ML-r²SCAN predicts that Va_N⁰ in ZnHfN2 (No. 227) (N-rich limit) has a ΔEf of 3.0 eV. ML-r²SCAN gives InNaZrSe3 (P21/m) a G of 16 GPa.